Q: What does ML-r2SCAN meta-GGA give for Na<sub>2</sub>HfOS<sub>2</sub> in P2<sub>1</sub>/c (temperature: 300 K)?
A: The phonon thermal conductivity is 2.20 W/(m·K).

Q: What does ML-r²SCAN with HSE06 band edges give for an O interstitial in ScTaO<sub>4</sub> in P2/c (in the growth limit that most favours this defect) (remark: further charges may be stable)?
A: The formation energy in the +1 charge state with the Fermi level at the valence band maximum is 1.75 eV.

Task: estimate the ML-r2SCAN meta-GGA result for Dy<sub>11</sub>Ni<sub>4</sub>In<sub>9</sub> in Cmmm.
Answer: DOS at the Fermi level 0.509 per eV per atom

Task: estimate the ML-r²SCAN+rVV10 result for a-Bi<sub>0.76</sub>Pb<sub>0.24</sub>O<sub>x</sub> (remark: a learned potential made the glass).
Answer: average bond length d<sub>avg</sub> 2.270 Å

Task: estimate the ML-r2SCAN meta-GGA result for YPtZn4 in P-6m2.
Answer: ρ·λ 12.7 ×10⁻¹⁶ Ω m²

Q: What does ML-r²SCAN+rVV10, against HSE06's band edges give for H at an interstitial site in Ga<sub>2</sub>TiO<sub>5</sub> in Pnnm?
A: The distance of the deepest charge transition level from the closer band edge is 0.83 eV.

Q: What does ML-r2SCAN meta-GGA give for BaSn<sub>4</sub>(AsO<sub>4</sub>)<sub>6</sub> in R-3?
A: The maximum phonon gap is 262 cm^-1.

Task: estimate the ML-r²SCAN+U result for Cu<sub>2</sub>MnO<sub>4</sub> in C2/m.
Answer: T<sub>ord</sub> (mean field) 205 K

Q: What does ML-r2SCAN meta-GGA give for La<sub>2</sub>CoSn<sub>2</sub> in C2/m?
A: The transport spin polarisation is 25 %.

Q: What does ML-r²SCAN+U give for SrCuCr2O8 in P-3?
A: The conduction-band effective mass parallel to the ab plane is 9.6 m_e.

Q: What does ML-r²SCAN shifted to the HSE06 gap give for K<sub>3</sub>RbNa<sub>2</sub>Al<sub>2</sub>F<sub>12</sub> in C2/m?
A: The photovoltaic efficiency limit of a 0.5 μm film from direct optical transitions is 0.0 %.

Task: estimate the ML-r²SCAN+rVV10 result for Na2SiBr6 in R-3.
Answer: m<sub>h</sub>* along c 1.61 m_e

Q: What does ML-r2SCAN meta-GGA give for the (1 0 1) surface of NaUN<sub>2</sub> in I4<sub>1</sub>/amd?
A: The estimated band gap at the surface is 0.59 eV.

Q: What does ML-r2SCAN meta-GGA give for Y<sub>3</sub>CuPtIn<sub>3</sub>Ge in P-6?
A: The DOS at the Fermi level is 0.308 per eV per atom.

Task: estimate the ML-r²SCAN+rVV10 result for C9H8FeCl4O3 in P-1.
Answer: estimated slope of E<sub>g</sub> versus the natural logarithm of volume 0.23 eV

Task: estimate the ML-r2SCAN meta-GGA result for CaLu<sub>2</sub>Si<sub>2</sub>O<sub>8</sub> in P-3c1.
Answer: C33 203 GPa